formula	space group	system	method	result
Mo8O32Pd7Sc2Se8V12	R3m	(0001) surface plane	ML-RPBE	adsorption energy of OH by RPBE 0.91 eV
O6OsTi2	Pmma	(001) surface plane	ML-RPBE	adsorption energy of O by RPBE 3.46 eV
Al2La2Si3	C2/m	(31-2) surface plane	ML-r2SCAN	adsorption energy of O by r2SCAN -1.98 eV
Nb2TiZr3	P4mm	(001) surface plane	an ML model of the study of adsorption in HSE06+D4 (starting from r²SCAN's structures)	adsorption energy of O by HSE06+D4 -3.28 eV
Hf3Ru2Zn3	P-62m	(10-10) surface plane	an ML model of the study of adsorption in HSE06+D4 (starting from r²SCAN's structures)	adsorption energy of O by HSE06+D4 -2.75 eV
Ni5Zn7	C2/m	(111) surface plane	ML-BEEF-vdW, on RPBE's structures	adsorption energy of S by BEEF-vdW -1.51 eV
AgGeIrO6	C2/c	(001) surface	an ML model of the study of adsorption in HSE06 (starting from r²SCAN's structures)	adsorption energy of CO by HSE06 -0.75 eV
Al3Ru4Si	P4/mmm	(102) surface plane	ML-r2SCAN	adsorption energy of H by r2SCAN -0.77 eV
AuNbSi	Pnma	(210) surface plane	ML-r2SCAN	adsorption energy of CO by r2SCAN -1.41 eV
Mg2CrRh5B2	P4/mbm	(110) surface	ML-RPBE	adsorption energy of O by RPBE -0.88 eV
O6Pb2Sn	C2/c	(31-4) surface plane	ML-r2SCAN	adsorption energy of CO by r2SCAN -1.04 eV
Sr6IrPd	C2/m	(40-1) surface	ML-r2SCAN	adsorption energy of OH by r2SCAN -2.33 eV